1. Mn [I-43m, No. 217], dilute-limit Co incorporation: ML-DFT (r2SCAN) dissolution energy from the elemental solute -0.3 eV
2. Ba3Bi5 [Fdd2, No. 43]: ML-r2SCAN+rVV10 heat of formation -0.9 eV atom⁻¹
3. La4RhH12 [Im-3m, No. 229]: ML-DFT (r2SCAN) shear modulus G 38 GPa
4. amorphous Ti54Zr31Co15 oxide: ML-DFT (r2SCAN) (remark: a learned potential made the glass) static relative permittivity 26
5. BaCa2MgNi [P4/mmm], (103) surface: ML-RPBE H adsorption energy (RPBE) -0.5 eV
6. Ac2Zr2O7 [Fd-3m, No. 227], Ac_Zr: ML-r2SCAN with HSE06 band edges (remark: further charges may be stable) (0/-) charge transition level above the VBM 1.0 eV
7. ThMo2Au2B [P4/mmm, No. 123]: ML-DFT (r2SCAN) shear modulus G 76 GPa
8. Ba2Pd3O9 [P21]: ML-r2SCAN+U (remark: without LO-TO splitting) highest phonon wavenumber at q = 0 (without LO–TO splitting) 674 cm⁻¹
9. amorphous Hf70Nb30 oxide: ML-r2SCAN+rVV10 (remark: a learned potential made the glass) density 7.8 g/cm³
10. interface between RuAl(110) and TiAl-terminated Ti3AlC(001): ML-r2SCAN+rVV10 (remark: this method failed a lab check) interfacial work of separation 3.9 J m-2
11. La2GeTe4 [P21/m], (100) surface: ML-r2SCAN+rVV10 ionization energy 4.9 eV
12. Sb2AsS2 [C2/m, No. 12], H_i: ML-r2SCAN+rVV10 with HSE06 band edges (remark: further charges may be stable) (+/0) charge transition level above the VBM 0.6 eV
13. Pr2Pd2Rh [P4/mbm, No. 127]: ML-DFT (r2SCAN) shear modulus G 27 GPa
14. ordered Hg0.25Zn0.75Te(010) [Pmc2_1, No. 26], from the bulk band edges: ML-DFT (r2SCAN) ionization energy 5.2 eV
15. SrDyO3(101) [P2_1/c, No. 14]: ML-DFT (r2SCAN) specific surface energy 1.0 J m-2
16. non-crystalline Se63Na37: ML-r2SCAN+rVV10 (remark: a learned potential made the glass) ΔE_form -0.5 eV atom⁻¹
17. R-3m RbTmS2(10-14) on Fm-3m TaN(100), fit 2: ML-r2SCAN+rVV10 (remark: this method failed a lab check) interfacial work of separation 0.9 J m-2
18. NaLa(CN2)2(001) [I422, No. 97]: ML-DFT (r2SCAN) specific surface energy 0.7 J m-2
19. LaCo2P3 [Pmmn]: ML-r2SCAN+rVV10 heat of formation -0.9 eV atom⁻¹
20. Pd [P6/mmm], dilute Co solute: ML-DFT (r2SCAN) dissolution energy from the elemental solute -0.2 eV
21. P-3m1 SnSe2(0001) on R-3m Ba3P2O8(0001): ML-r2SCAN+rVV10 with HSE06 band edges ΔE_v (film relative to the substrate) -0.2 eV
22. ZrNp7Sn8Ir8 [P3_221, No. 154]: ML-r2SCAN, quasi-harmonic to first order r2SCAN-calculated average linear thermal expansivity at room temperature 9 ×10⁻⁶ K⁻¹
23. Y2MgZn4Al3 [P-4m2, No. 115]: ML-DFT (r2SCAN) heat of formation -0.4 eV atom⁻¹
24. BaS(111) [Fm-3m, No. 225], from the bulk band edges: ML-DFT (r2SCAN) ionization energy 3.7 eV
25. AgPd(SO4)2 [C2/m, No. 12], at 300 K: ML-DFT (r2SCAN) κ_lat without phonon-isotope scattering 1.4 W/(m·K)
26. Na2Mn2(C2O4)(SO3)2·2H2O [C2/c, No. 15]: ML-r2SCAN+U+rVV10 bulk modulus K 49 GPa
27. non-crystalline In2O3-GeO2-Ga2O3 (molar ratio 55.2:40:4.8): ML-DFT (r2SCAN) (remark: a learned potential made the glass) static relative permittivity 14
28. Sr3TcGe3IrRh2 [P-4m2, No. 115]: ML-DFT (r2SCAN) heat of formation -0.7 eV atom⁻¹
29. K3Ag2NiBr9 [P2_1/m, No. 11]: ML-r2SCAN+U+rVV10 ħω_p 1.3 eV
30. Ag3In on amorphous ZrO2: ML-DFT (r2SCAN) (remark: a learned potential made the glass) W_sep (unrelaxed) 0.5 J m-2
31. NRaGe2 [Immm, No. 71]: ML-DFT (r2SCAN) heat of formation -0.4 eV atom⁻¹
32. MgMoO4 [P3_121, No. 152], Si_Mo, in the growth that favours it most: ML-r2SCAN with HSE06 band edges (remark: further charges may be stable) midgap formation energy 3.0 eV